Machine-learning estimates, not calculations

When Na(i)^+1 in GaP (zinc-blende) is calculated with ML-r2SCAN, the energy barrier for diffusion (excluding formation) is 1.02 eV.